All results below come from a machine-learned surrogate that estimates what the named method would give; none is a calculation or measurement. Some random noise has been added.

The ML-r2SCAN segregation energy per dopant atom for Se at a site normally held by Si at the SiGe(001) face beneath a layer of Hf (remark: an idealized interface) is about -3.64 eV.
In ML-HSE06, the binding energy (drop in energy from two distant neutral defects to one neutral pair) associated with the nearest-neighbour pair of interstitial Li and substitutional Ag on the B site in bulk hexagonal BN is 5.78 eV.
With exchange and correlation described by ML-r2SCAN, the interface segregation energy (lowest-energy interface site minus semiconductor bulk site) for Te at a site normally held by Si at the SiGe(110) face beneath a layer of Y3Si5 (remark: an idealized interface) is -3.5 eV.
If you need the neutral-state binding energy for one In atom in place of a host Ge atom directly beside a single Li interstitial in germanium, ML-HSE06 gives about 1.7 eV.
What does ML-r2SCAN+rVV10 give for the relaxed interfacial work of separation of the Al(111)/C49-type TiSi2(010) boundary decorated with Al at 8.0 atoms per nm² (remark: this method has passed no lab check, and failed one on pairs that react)? 2.3 J/m2.
With exchange and correlation described by ML-r2SCAN+rVV10, the work of adhesion (energy per area to part the interface into relaxed surfaces, leaving the impurity where the energy is lower) for the Cr(110)/Pd2Si(10-11) (Fe2P structure) stack with 7.0e14 Cl atoms per square centimetre between the layers (remark: this method has passed no lab check, and failed one on pairs that react) is 0.41 J/m².
